Surrogate-model predictions

I-42d CaGeN2(110) on I41/a AgTcO4(001)
functional: ML-predicted r2SCAN+rVV10
work of separation: 1.25 J/m²

cubic HfN (100)/hexagonal TiB<sub>2</sub> (10-11)
functional: ML-predicted r2SCAN+rVV10
work of separation: 2.65 J/m²

tetragonal TiSb<sub>2</sub> (112)/bcc Nb (110)
functional: ML-predicted r2SCAN+rVV10
work of separation: 3.12 J/m²

CsCl-type PrHg (100)/A-type Nd<sub>2</sub>O<sub>3</sub> (0001)
functional: ML-predicted r2SCAN+rVV10
remark: this method failed a lab check: work of separation
work of separation: 1.23 J/m²